Surrogate-model predictions

We ran ML-predicted r²SCAN+rVV10 on Fm-3m TiN(100) on Pm-3m Ni3Si(111) and found that its work of separation is 2.2 J/m². We ran ML-predicted r²SCAN+rVV10 on the TmIn₃(110) (Pm3̄m)/FeRh(110) (Pm3̄m) interface and found that its work of separation is 2.6 J/m². We ran ML-predicted r²SCAN+rVV10 on Fm-3m Ir(110) on I4/m CsAgO(110) (remark: this method failed a lab check: work of separation) and found that its work of separation is 1.1 J/m². We ran ML-predicted r²SCAN+rVV10 on the C(0001) (P6₃/mmc)/V₂GaC(0001) (P6₃/mmc) interface and found that its work of separation is 2.2 J/m². We ran ML-predicted r²SCAN+rVV10 on a film of Hf(0001) on Hf-terminated orthorhombic perovskite-type SrHfO₃(010) (remark: this method failed a lab check: a work of adhesion's change between two substrates) and found that its work of separation is 2 J/m². When a film of TiN(001) on matlockite-type BiOCl(001) is calculated with ML-predicted r²SCAN+rVV10 (remark: this method failed a lab check: a work of adhesion's change between two substrates), the work of separation is 0.6 J/m². We ran ML-predicted r²SCAN+rVV10 on the Ti₃InN(110) (Pm3̄m)/AlF₃(011̄2) (R3̄c) interface (remark: this method failed a lab check: work of separation) and found that its work of separation is 1.2 J/m². We ran ML-predicted r²SCAN+rVV10 on the MgAu(110) (Pm3̄m)/TlBr(110) (Pm3̄m) interface (remark: this method failed a lab check: work of separation) and found that its work of separation is 0.7 J/m². When the Sb₂Te(0001) (P3̄m1)/Nb₃Au(100) (Pm3̄n) interface is calculated with ML-predicted r²SCAN+rVV10, the work of separation is 2.3 J/m². When Pm-3m BaZrO3(100) on C2/m HgCdO2(100) is calculated with ML-predicted r²SCAN+rVV10, the work of separation is 0.9 J/m². We ran ML-predicted r²SCAN+rVV10 on the V(110) (Im3̄m)/CdSe(100) (F4̄3m) interface (remark: this method failed a lab check: work of separation) and found that its work of separation is 2.5 J/m². When the NiSb(101̄0) (P6₃/mmc)/Cu₂ZnGeS₄(110) (I4̄2m) interface is calculated with ML-predicted r²SCAN+rVV10 (remark: this method failed a lab check: work of separation), the work of separation is 0.8 J/m².